Within ML-DFT-r2SCAN, an amorphous SiO2/HfO2 stack with an oxide layer whose cations are 50% germanium and 50% cerium (remark: a learned potential made the glass; this method failed a lab check; the HfO2 is largely crystalline) is found to have a ΔV_T of -0.40 V.
an amorphous SiO2/HfO2 stack with an oxide layer whose cations are 50% sodium and 50% radium was studied in ML-DFT-r2SCAN (remark: a learned potential made the glass; this method failed a lab check; the HfO2 is largely crystalline), where its ΔV_T equals -1.49 V.
Within ML-DFT-r2SCAN, an amorphous SiO2/HfO2 stack with an oxide layer whose cations are 75% neodymium and 25% scandium (remark: a learned potential made the glass; this method failed a lab check; the HfO2 is largely crystalline) is found to have a ΔV_T of -0.49 V.
Within ML-DFT-r2SCAN, an amorphous SiO2/HfO2 stack with an oxide layer whose cations are 75% tungsten and 25% molybdenum (remark: a learned potential made the glass; this method failed a lab check; the HfO2 is largely crystalline) is found to have a ΔV_T of -0.21 V.
Within ML-DFT-r2SCAN, an amorphous SiO2/HfO2 stack with an oxide layer whose cations are 50% cerium and 50% samarium (remark: a learned potential made the glass; this method failed a lab check; the HfO2 is largely crystalline) is found to have a ΔV_T of -0.48 V.
Within ML-DFT-r2SCAN, an amorphous SiO2/HfO2 stack with an oxide layer whose cations are 50% tantalum and 50% scandium (remark: a learned potential made the glass; this method failed a lab check; the HfO2 is largely crystalline) is found to have a ΔV_T of -0.10 V.
Within ML-DFT-r2SCAN, amorphous SiO2/HfO2 with an oxide layer of 50% W and 50% Y (remark: a learned potential made the glass; this method failed a lab check; the HfO2 is largely crystalline) is found to have a ΔV_T of -0.24 V.
Within ML-DFT-r2SCAN, amorphous SiO2/HfO2 with an oxide layer of 50% Na and 50% W (remark: a learned potential made the glass; this method failed a lab check; the HfO2 is largely crystalline) is found to have a ΔV_T of -1.01 V.
an amorphous SiO2/HfO2 stack with an oxide layer whose cations are 75% tellurium and 25% lanthanum was studied in ML-DFT-r2SCAN (remark: a learned potential made the glass; this method failed a lab check; the HfO2 is largely crystalline), where its ΔV_T equals -0.73 V.
Within ML-DFT-r2SCAN, an amorphous SiO2/HfO2 stack with an oxide layer whose cations are 75% europium and 25% praseodymium (remark: a learned potential made the glass; this method failed a lab check; the HfO2 is largely crystalline) is found to have a ΔV_T of -0.46 V.
an amorphous SiO2/HfO2 stack with an oxide layer whose cations are 75% thallium and 25% barium was studied in ML-DFT-r2SCAN (remark: a learned potential made the glass; this method failed a lab check; the HfO2 is largely crystalline), where its ΔV_T equals -1.24 V.
Within ML-DFT-r2SCAN, an amorphous SiO2/HfO2 stack with an oxide layer whose cations are 75% lutetium and 25% samarium (remark: a learned potential made the glass; this method failed a lab check; the HfO2 is largely crystalline) is found to have a ΔV_T of -0.30 V.
an amorphous SiO2/HfO2 stack with an oxide layer whose cations are 50% neodymium and 50% phosphorus was studied in ML-DFT-r2SCAN (remark: a learned potential made the glass; this method failed a lab check; the HfO2 is largely crystalline), where its ΔV_T equals -0.44 V.
an amorphous SiO2/HfO2 stack with an oxide layer whose cations are 75% lanthanum and 25% europium was studied in ML-DFT-r2SCAN (remark: a learned potential made the glass; this method failed a lab check; the HfO2 is largely crystalline), where its ΔV_T equals -0.60 V.
an amorphous SiO2/HfO2 stack with an oxide layer whose cations are 75% scandium and 25% magnesium was studied in ML-DFT-r2SCAN (remark: a learned potential made the glass; this method failed a lab check; the HfO2 is largely crystalline), where its ΔV_T equals -0.19 V.
Within ML-DFT-r2SCAN, an amorphous SiO2/HfO2 stack with an oxide layer whose cations are 75% tantalum and 25% lanthanum (remark: a learned potential made the glass; this method failed a lab check; the HfO2 is largely crystalline) is found to have a ΔV_T of -0.26 V.
an amorphous SiO2/HfO2 stack with an oxide layer whose cations are 75% protactinium and 25% tellurium was studied in ML-DFT-r2SCAN (remark: a learned potential made the glass; this method failed a lab check; the HfO2 is largely crystalline), where its ΔV_T equals -0.39 V.
Within ML-DFT-r2SCAN, an amorphous SiO2/HfO2 stack with an oxide layer whose cations are 75% germanium and 25% terbium (remark: a learned potential made the glass; this method failed a lab check; the HfO2 is largely crystalline) is found to have a ΔV_T of -0.13 V.
an amorphous SiO2/HfO2 stack with an oxide layer whose cations are 50% tantalum and 50% thulium was studied in ML-DFT-r2SCAN (remark: a learned potential made the glass; this method failed a lab check; the HfO2 is largely crystalline), where its ΔV_T equals -0.08 V.
Within ML-DFT-r2SCAN, amorphous SiO2/HfO2 with an oxide layer of 75% Yb and 25% Ga (remark: a learned potential made the glass; this method failed a lab check; the HfO2 is largely crystalline) is found to have a ΔV_T of -0.18 V.
Within ML-DFT-r2SCAN, an amorphous SiO2/HfO2 stack with an oxide layer whose cations are 75% magnesium and 25% phosphorus (remark: a learned potential made the glass; this method failed a lab check; the HfO2 is largely crystalline) is found to have a ΔV_T of -0.31 V.
an amorphous SiO2/HfO2 stack with an oxide layer whose cations are 75% lithium and 25% germanium was studied in ML-DFT-r2SCAN (remark: a learned potential made the glass; this method failed a lab check; the HfO2 is largely crystalline), where its ΔV_T equals -0.71 V.
an amorphous SiO2/HfO2 stack with an oxide layer whose cations are 75% europium and 25% lanthanum was studied in ML-DFT-r2SCAN (remark: a learned potential made the glass; this method failed a lab check; the HfO2 is largely crystalline), where its ΔV_T equals -0.46 V.
Within ML-DFT-r2SCAN, amorphous SiO2/HfO2 with an oxide layer of 75% W and 25% B (remark: a learned potential made the glass; this method failed a lab check; the HfO2 is largely crystalline) is found to have a ΔV_T of -0.21 V.
Within ML-DFT-r2SCAN, amorphous SiO2/HfO2 with an oxide layer of Rb (remark: a learned potential made the glass; this method failed a lab check; the HfO2 is largely crystalline) is found to have a ΔV_T of -2.19 V.
Within ML-DFT-r2SCAN, an amorphous SiO2/HfO2 stack with an oxide layer whose cations are 75% molybdenum and 25% beryllium (remark: a learned potential made the glass; this method failed a lab check; the HfO2 is largely crystalline) is found to have a ΔV_T of -0.12 V.
amorphous SiO2/HfO2 with an oxide layer of 75% Mo and 25% Ag was studied in ML-DFT-r2SCAN (remark: a learned potential made the glass; this method failed a lab check; the HfO2 is largely crystalline), where its ΔV_T equals -0.51 V.
Within ML-DFT-r2SCAN, an amorphous SiO2/HfO2 stack with an oxide layer whose cations are 75% sodium and 25% phosphorus (remark: a learned potential made the glass; this method failed a lab check; the HfO2 is largely crystalline) is found to have a ΔV_T of -1.28 V.
an amorphous SiO2/HfO2 stack with an oxide layer whose cations are 75% germanium and 25% lithium was studied in ML-DFT-r2SCAN (remark: a learned potential made the glass; this method failed a lab check; the HfO2 is largely crystalline), where its ΔV_T equals -0.39 V.
an amorphous SiO2/HfO2 stack with an oxide layer whose cations are 75% germanium and 25% zirconium was studied in ML-DFT-r2SCAN (remark: a learned potential made the glass; this method failed a lab check; the HfO2 is largely crystalline), where its ΔV_T equals -0.08 V.
Within ML-DFT-r2SCAN, an amorphous SiO2/HfO2 stack with an oxide layer whose cations are 50% indium and 50% yttrium (remark: a learned potential made the glass; this method failed a lab check; the HfO2 is largely crystalline) is found to have a ΔV_T of -0.26 V.
Within ML-DFT-r2SCAN, an amorphous SiO2/HfO2 stack with an oxide layer whose cations are 75% phosphorus and 25% magnesium (remark: a learned potential made the glass; this method failed a lab check; the HfO2 is largely crystalline) is found to have a ΔV_T of -0.41 V.